Compound	Symmetry	Method	Remark	Result
As2 Mg1 O7 Sr1	P21/c, no. 14	ML-DFT-r2SCAN	-	ε∞ (r2SCAN) 2.9
Co1 O6 Si1 Sm2	P21/c, no. 14	ML-r2SCAN+U	without LO-TO splitting	highest Γ-point phonon frequency 768 1/cm
Sr3YUO6	R-3	ML-DFT-r2SCAN	-	formation energy -3.3 eV per atom
Pt2 Sc1 (210)	Pnma, no. 62	ML-DFT-r2SCAN	-	work function φ 4.4 eV